## In0.0625Al0.9375As0.875Sb0.125/GaAs heterostructure, (001) orientation, at the in-plane lattice constant of AlAs0.9375Sb0.0625
ML-HSE06 + spin-orbit coupling results
remark: this method failed a lab check
electron barrier from the first layer into the second: -0.20 eV

## Zn0.1875Cd0.8125Se/AlAs0.125P0.875 heterostructure, (110) orientation, at the in-plane lattice constant of ZnTe
ML-HSE06 + spin-orbit coupling results
remark: this method failed a lab check
electron barrier from the first layer into the second: 0.27 eV

## In0.3125Ga0.6875As0.875P0.125/In0.5Ga0.5As0.125P0.875 heterostructure, (001) orientation, at the in-plane lattice constant of GaAs
ML-HSE06 + spin-orbit coupling results
remark: this method failed a lab check
electron barrier from the first layer into the second: 0.32 eV

## In0.3125Ga0.6875As/In0.25Al0.6875Ga0.0625As heterostructure, (001) orientation, at the in-plane lattice constant of In0.5Al0.5As0.375P0.625
ML-HSE06 + spin-orbit coupling results
remark: this method failed a lab check
electron barrier from the first layer into the second: 0.70 eV

## CdS0.4375Se0.5625/InAs0.1875P0.8125 on GaAs(001)
ML-HSE06 + spin-orbit coupling results
remark: this method failed a lab check
electron barrier from the first layer into the second: 0.33 eV

## CdSe0.375Te0.625/Cd0.4375Mg0.5625Te on GaSb(110)
ML-HSE06 + spin-orbit coupling results
remark: this method failed a lab check
electron barrier from the first layer into the second: 0.86 eV

## Zn0.6875Cd0.3125Se/Zn0.5625Cd0.4375Se0.75Te0.25 heterostructure, (001) orientation, at the in-plane lattice constant of Zn0.875Cd0.125Se
ML-HSE06 + spin-orbit coupling results
remark: this method failed a lab check
electron barrier from the first layer into the second: 0.01 eV

## AlAs0.5Sb0.5/GaAs0.5Sb0.5 heterostructure, (001) orientation, at the in-plane lattice constant of GaAs0.375Sb0.625
ML-HSE06 + spin-orbit coupling results
remark: this method failed a lab check
electron barrier from the first layer into the second: -0.43 eV

## In0.3125Ga0.6875As/GaAs0.75Sb0.25 heterostructure, (001) orientation, at the in-plane lattice constant of Si0.5Ge0.5
ML-HSE06 + spin-orbit coupling results
remark: this method failed a lab check
electron barrier from the first layer into the second: 0.33 eV

## In0.1875Ga0.8125As/AlP0.625Sb0.375 heterostructure, (001) orientation, at the in-plane lattice constant of AlAs
ML-HSE06 + spin-orbit coupling results
remark: this method failed a lab check
electron barrier from the first layer into the second: 0.19 eV

## Ge/Si0.65625Ge0.34375 on In0.6875Al0.3125P(110)
ML-HSE06 + spin-orbit coupling results
remark: this method failed a lab check
electron barrier from the first layer into the second: -0.10 eV

## Al0.0625Ga0.9375As0.0625Sb0.9375/Al0.125Ga0.875Sb on CdTe(001)
ML-HSE06 + spin-orbit coupling results
remark: this method failed a lab check
electron barrier from the first layer into the second: 0.13 eV

## In0.25Ga0.75As0.3125Sb0.6875/In0.0625Al0.9375P0.0625Sb0.9375 heterostructure, (110) orientation, at the in-plane lattice constant of GaSb
ML-HSE06 + spin-orbit coupling results
remark: this method failed a lab check
electron barrier from the first layer into the second: 0.85 eV

## In0.3125Ga0.6875As0.25Sb0.75/ZnTe on CdSe0.875Te0.125(001)
ML-HSE06 + spin-orbit coupling results
remark: this method failed a lab check
electron barrier from the first layer into the second: 0.96 eV

## Cd0.125Zn0.875O/Mg0.0625Cd0.0625Zn0.875O heterostructure, (0001) orientation, at the in-plane lattice constant of ZnO
ML-HSE06 + spin-orbit coupling results
remark: this method failed a lab check
electron barrier from the first layer into the second: 0.24 eV

## AlAs0.125P0.875/In0.25Al0.75As heterostructure, (001) orientation, at the in-plane lattice constant of InP
ML-HSE06 + spin-orbit coupling results
remark: this method failed a lab check
electron barrier from the first layer into the second: 0.53 eV

## GaAs0.0625P0.8125Sb0.125/ZnS0.625Se0.375 heterostructure, (001) orientation, at the in-plane lattice constant of GaAs
ML-HSE06 + spin-orbit coupling results
remark: this method failed a lab check
electron barrier from the first layer into the second: -0.03 eV

## Al0.75Ga0.25As0.1875P0.8125/In0.3125Al0.6875P heterostructure, (001) orientation, at the in-plane lattice constant of Al0.875Ga0.125P
ML-HSE06 + spin-orbit coupling results
remark: this method failed a lab check
electron barrier from the first layer into the second: -0.05 eV

## In0.8125Ga0.1875As/In0.125Al0.4375Ga0.4375As heterostructure, (001) orientation, at the in-plane lattice constant of GaP
ML-HSE06 + spin-orbit coupling results
remark: this method failed a lab check
electron barrier from the first layer into the second: 0.67 eV

## Al0.625Ga0.375P0.625Sb0.375/ZnS0.375Se0.625 heterostructure, (110) orientation, at the in-plane lattice constant of GaAs
ML-HSE06 + spin-orbit coupling results
remark: this method failed a lab check
electron barrier from the first layer into the second: -0.12 eV

## InAs0.125P0.875/In0.75Al0.25As0.3125P0.6875 heterostructure, (001) orientation, at the in-plane lattice constant of InP
ML-HSE06 + spin-orbit coupling results
remark: this method failed a lab check
electron barrier from the first layer into the second: 0.24 eV

## Hg0.6875Cd0.3125Te/MgTe heterostructure, (001) orientation, at the in-plane lattice constant of Cd0.5Mg0.5Te
ML-HSE06 + spin-orbit coupling results
remark: this method failed a lab check
electron barrier from the first layer into the second: 1.72 eV

## In0.5Ga0.5P/Al0.0625Ga0.9375As0.75P0.25 on GaAs0.1875P0.8125(110)
ML-HSE06 + spin-orbit coupling results
remark: this method failed a lab check
electron barrier from the first layer into the second: 0.19 eV

## AlAs/In0.8125Ga0.1875As heterostructure, (001) orientation, at the in-plane lattice constant of Si0.125Ge0.875
ML-HSE06 + spin-orbit coupling results
remark: this method failed a lab check
electron barrier from the first layer into the second: -0.66 eV